The numbers that follow are not calculations or measurements: all are machine-learned estimates of what the specified method would give. Some random noise has been added.

Applied to the Sb(0001)/MnP-type NiSi(011) boundary decorated with 5.0 F atoms per square nanometre (remark: not checked against measurements), ML-predicted r2SCAN gives the relaxed separation work (lower of the values for leaving the impurity on the film or on the substrate) as 0.0 J/m².
In this work, the work of separation (relaxed, with the impurity staying on whichever surface gives the lower energy) for a layer of Cu(111) on a substrate of MoB2(10-14) (rhombohedral MoB2 structure) with 2.9e14 Cr atoms per square centimetre sandwiched between them (remark: not checked against measurements) at the ML-predicted r2SCAN level is 2.53 J/m².
The ML-predicted r2SCAN data give the impurity-modified work of separation for an overlayer of Pt3Sn(111) on rock salt-type TiC(001) with B at 2.9 atoms per nm² at the buried interface (remark: not checked against measurements) as 2.16 J/m2.
ML-predicted r2SCAN+rVV10 predicts the relaxed separation energy per unit area for the Sn(100)/LiF(001) (rock salt structure) junction incorporating H at a dose of 5.6e14 cm^-2 (remark: this method failed a lab check: a work of adhesion's change between two substrates) to be 0.3 J/m2.
Density functional theory with ML-predicted r2SCAN+rVV10 puts the interfacial work of separation (both surfaces relaxed, impurity retained by the one that binds it more strongly) for Tl(0001) on TaN-ended TaN(11-21) (ε-TaN structure) with H at an areal density of 13.3 nm^-2 between them (remark: this method has passed no lab check, and failed one on pairs that react) at 0.9 J/m².
For NiAl(110) on ζ-Fe2N-type V2C(111) with Cl impurities at 1.3e15 cm⁻² where the two meet (remark: this method has passed no lab check, and failed one on pairs that react), ML-predicted r2SCAN+rVV10 gives the relaxed work of separation (impurity left on the energetically preferred surface) as about 2.1 J/m2.
With ML-predicted r2SCAN, the work of separation (relaxed separated slabs minus the joined interface, per unit area, with the impurity on its preferred side) for In(101) on tungsten carbide-type MoC(10-11) with N at a coverage of 2/3 ML where the two meet (remark: not checked against measurements) is 1.02 J/m2.
The predicted work of separation after relaxation for Rh(001) on tetragonal zirconia-type HfO2(101) with 7.4e14 atoms/cm² of C between them (remark: this method failed a lab check: a work of adhesion's change between two substrates), using ML-predicted r2SCAN+rVV10, is 1.3 J/m2.
The ML-predicted r2SCAN+rVV10 number for the interfacial work of separation of baddeleyite-type ZrO2(-111) covered first with a sheet density of 1.1e15 F atoms per cm² and then with Pd(001) (remark: this method failed a lab check: a work of adhesion's change between two substrates) is 1.8 J/m2.
